Calculated results with some random noise added

approximate HSE06 gives La at a site normally held by Hf and the Mg_Hf substitutional defect on neighbouring sites in Hf0.5Zr0.5O2 in hafnia's polar orthorhombic form, with Hf and Zr in alternate (001) planes a transition level below conduction band (-1/-3) of 3.63 eV.
approximate HSE06 gives a complex of a Ba_Hf substitution and a zirconium atom occupying a hafnium site in monoclinic HfO2 (space group P21/c) (remark: the host may rearrange around Ba_Hf–Zr_Hf(0); the host may rearrange around Ba_Hf(0)) a binding energy (positive if they attract) (between neutral defects) of 0.16 eV.
approximate HSE06 predicts that migration of interstitial tin in ZrO2 (space group P21/c) (monoclinic, charge 0) has a rate-limiting migration barrier (along [1 0 1]) of 2.39 eV.
approximate HSE06 predicts that the F_N-Si_Ga pair in wurtzite GaN (space group P63mc) has a binding energy (Fermi level at the valence band's top) of -0.96 eV.
approximate HSE06 predicts that B in place of one C atom next to a missing Si atom in 3C-SiC (space group F-43m) (remark: B_C–v_Si(0) can rearrange into a lower defect; v_Si can rearrange into a lower defect) has a binding energy for all-neutral constituents of 2.34 eV.
approximate HSE06 gives H migration by the interstitial mechanism in SiO2 (space group P3221) (α-quartz, charge -1) an energy barrier for diffusion (excluding formation) (along [0 0 1]) of 0.25 eV.